ML estimates for real and hypothetical materials (not simulated directly)

an In$_{0.875}$Ga$_{0.125}$As/In$_{0.625}$Al$_{0.375}$As$_{0.8125}$P$_{0.1875}$ heterostructure (substrate: InP(001)) was studied in ML-HSE06 + spin-orbit coupling (remark: this method failed a lab check), where its conduction band discontinuity ΔE$_{c}$ (positive if higher in the second layer) equals 0.6 eV. a GaAs$_{0.375}$Sb$_{0.625}$/InP heterostructure (substrate: In$_{0.625}$Al$_{0.375}$As(001)) was studied in ML-HSE06 + spin-orbit coupling (remark: this method failed a lab check), where its conduction band discontinuity ΔE$_{c}$ (positive if higher in the second layer) equals -0.2 eV. an In$_{0.5}$Ga$_{0.5}$As/MgSe$_{0.9375}$Te$_{0.0625}$ heterostructure (substrate: GaAs$_{0.25}$Sb$_{0.75}$(001)) was studied in ML-HSE06 + spin-orbit coupling (remark: this method failed a lab check), where its conduction band discontinuity ΔE$_{c}$ (positive if higher in the second layer) equals 1.1 eV. GaAs0.1875Sb0.8125/GaSb on Zn0.575Cd0.425Se(110) was studied in ML-HSE06 + spin-orbit coupling (remark: this method failed a lab check), where its conduction band discontinuity ΔE$_{c}$ (positive if higher in the second layer) equals 0.0 eV. an InAs$_{0.3125}$P$_{0.6875}$/ZnSe$_{0.3125}$Te$_{0.6875}$ heterostructure (substrate: MgSe$_{0.9375}$Te$_{0.0625}$(001)) was studied in ML-HSE06 + spin-orbit coupling (remark: this method failed a lab check), where its conduction band discontinuity ΔE$_{c}$ (positive if higher in the second layer) equals 0.9 eV. In0.1875Ga0.8125As0.25Sb0.75/In0.4375Al0.5625As0.125Sb0.875 on GaSb(001) was studied in ML-HSE06 + spin-orbit coupling (remark: this method failed a lab check), where its conduction band discontinuity ΔE$_{c}$ (positive if higher in the second layer) equals 0.7 eV. an In$_{0.5}$Ga$_{0.5}$As$_{0.5625}$P$_{0.4375}$/AlP$_{0.4375}$Sb$_{0.5625}$ heterostructure (substrate: GaAs$_{0.0625}$P$_{0.9375}$(001)) was studied in ML-HSE06 + spin-orbit coupling (remark: this method failed a lab check), where its conduction band discontinuity ΔE$_{c}$ (positive if higher in the second layer) equals -0.3 eV. Within ML-HSE06 + spin-orbit coupling, an In$_{0.1875}$Ga$_{0.8125}$As$_{0.3125}$Sb$_{0.6875}$/AlAs heterostructure (substrate: InAs(110)) (remark: this method failed a lab check) is found to have a conduction band discontinuity ΔE$_{c}$ (positive if higher in the second layer) of 0.2 eV.